Estimates for ideal, clean interfaces

Au (111)/rhombohedral MoB2-structured MoB2 (01−12) interface
functional: ML-estimated r2SCAN+rVV10
remark: this method has passed no lab check, and failed one on pairs that react
work of separation W_sep: 2.83 J/m2

ThN (100) on top of Cu (111)
functional: ML-estimated r2SCAN+rVV10
work of separation W_sep: 2.43 J/m2

R32 Ni3S2(01-12) on Pm-3m FeCo(110)
functional: ML-estimated r2SCAN+rVV10
work of separation W_sep: 3.19 J/m2

Sc (0001)/wurtzite-structured ZnO (10−10) interface
functional: ML-estimated r2SCAN+rVV10
remark: this method failed a lab check: a work of adhesion's change between two substrates
work of separation W_sep: 2.68 J/m2

YPt2 (100) on top of Al4C3 (0001)
functional: ML-estimated r2SCAN+rVV10
remark: this method failed a lab check: work of separation
work of separation W_sep: 1.71 J/m2

Os (0001)/ζ-Fe2N-structured V2C (110) interface
functional: ML-estimated r2SCAN+rVV10
remark: this method has passed no lab check, and failed one on pairs that react
work of separation W_sep: 5.27 J/m2

F-43m ZnSe(110) on P41212 SiO2(100)
functional: ML-estimated r2SCAN+rVV10
work of separation W_sep: 1.3 J/m2

hexagonal NbN (10-10) on top of TiCoSb (110)
functional: ML-estimated r2SCAN+rVV10
remark: this method failed a lab check: work of separation
work of separation W_sep: 1.9 J/m2